Neural-network predictions for possibly hypothetical materials:

formula  theory  remark  predicted Tauc gap [eV]
melt-quenched amorphous SiO₂-ZrO₂ (27 mol% ZrO₂, balance SiO₂)  ML-r²SCAN with HSE06's shift  a learned potential made the glass; this method failed a lab check  5.92
melt-quenched amorphous Si₀.₅₄Mg₀.₄₆O₁.₂₈N₀.₁₇  ML-r²SCAN with HSE06's shift  a learned potential made the glass; this method failed a lab check  5.53
amorphous P18Ge22S40Te20  ML-r²SCAN with HSE06's shift  a learned potential made the glass; this method failed a lab check  1.14
melt-quenched amorphous S₇₁Si₂₂As₇  ML-r²SCAN with HSE06's shift  a learned potential made the glass; this method failed a lab check  2.79